Estimates for ideal, clean interfaces

1. P6₃/mmc SrIn₂P₂(0001)/P-3m1 MgCl₂(0001) junction: ML-estimated r2SCAN+rVV10 work of separation per unit area 0.2 J m-2
2. Pnma BaI₂(101)/F-43m BeSe(110) junction: ML-estimated r2SCAN+rVV10 work of separation per unit area 0.4 J m-2